formula & theory & estimated first layer's gap [eV] \\
\hline
interface of InGaAs (In fraction 0.5625) with GaAsSb (Sb fraction 0.1875) (substrate: InP(001)) & ML-HSE06 with spin–orbit coupling & 0.60 \\
interface of In0.3125Al0.6875As0.3125Sb0.6875 with AlSb (substrate: GaSb(110)) & ML-HSE06 with spin–orbit coupling & 1.29 \\
interface of InGaP (In fraction 0.875) with GaAs (substrate: ZnSe(110)) & ML-HSE06 with spin–orbit coupling & 1.49 \\
interface of In0.6875Ga0.3125As0.75P0.25 with In0.625Al0.3125Ga0.0625As0.6875P0.3125 (substrate: In0.25Ga0.75As(001)) & ML-HSE06 with spin–orbit coupling & 0.77 \\